Q: What does ML-DFT-r2SCAN give for NiAu₄Zn₅ (P4/mmm, no. 123)?
A: The spectral reflectance R(λ) at 633 nm is 71.5 %.

Task: estimate the ML-r2SCAN+rVV10 result for MgZrBi₂ (P4/mmm, no. 123).
Answer: elastic constant C44 23.1 GPa

Q: What does ML-r2SCAN+rVV10 shifted to the HSE06 gap give for C₁₂H₃₄Cl₂B₄O₂P₂Pt (P1̄, no. 2)?
A: The threshold energy for direct absorption of 10 per micrometer is 5.28 eV.

Task: estimate the ML-DFT-r2SCAN result for SrRaAs (P6̄m2, no. 187).
Answer: localized surface plasmon resonance quality factor −ε_1/ε_2 at 633 nm 0.00

Task: estimate the ML-r2SCAN+rVV10 with HSE06 band edges result for a Sn-for-Bi substitution (SnBi) in BaBi₂O₄ (C2/m, no. 12) (defect formation energy minimized over growth conditions) (remark: further charges may be stable).
Answer: formation energy E_f of the defect with charge -1 for a Fermi level at the top of the valence band 3.75 eV

Q: What does ML-r2SCAN + SOC give for KY(NH2)4 (C2/c)?
A: The band gap E_g including spin-orbit coupling (r2SCAN) is 3.26 eV.

Task: estimate the ML-r2SCAN+rVV10 with HSE06 band edges result for tetragonal BaSrTi₂O₆(110) [perovskite (100)]/cubic AlP(110).
Answer: E_c(BaSrTi₂O₆) - E_c(AlP) -1.21 eV

Task: estimate the ML-r2SCAN+rVV10 result for Al2In3Ga3Sb4As4 (P-43m) (at 300 K).
Answer: median phonon lifetime (heat-carrying modes) 97 ps

Q: What does ML-DFT-r2SCAN give for Sn₅Sb₂Te₈ (I4/mmm, no. 139)?
A: The elastic constant C33 is 83 GPa.

Task: estimate the ML-DFT-r2SCAN result for NaZr₂H₈C₉N₇ (P2, no. 3).
Answer: highest Γ-point LO phonon wavenumber 3337 cm^-1

Q: What does ML-DFT-r2SCAN give for Cd2Ir4Ga3C3 (C2/c)?
A: The magnetization is 0.022 T.

Q: What does ML-DFT-r2SCAN give for CuSnP₂ (C2/m, no. 12)?
A: The crystal density is 5.21 g/cm³.